Surrogate-model predictions

Task: estimate the ML-estimated r2SCAN+rVV10 result for cubic LaB6 (111) on a monoclinic Ni3Sn4 (100) substrate.
Answer: work of separation 2.03 J/m²

Q: What does ML-estimated r2SCAN+rVV10 give for P4/mmm MnPt(101) on Pnma PbBr2(001) (remark: this method failed a lab check: work of separation)?
A: The work of separation is 0.75 J/m².

Task: estimate the ML-estimated r2SCAN+rVV10 result for Cmmm Nb5B6(010) on P6222 TaGe2(10-10).
Answer: work of separation 4.02 J/m²

Q: What does ML-estimated r2SCAN+rVV10 give for hexagonal NbSe2 (0001) on a cubic ZrB12 (111) substrate?
A: The work of separation is 1.4 J/m².